Surrogate-model predictions

According to surrogate r²SCAN+rVV10, B2 PrMg(100) covered by hexagonal WC(10-11) has a work of separation of 3.43 J/m².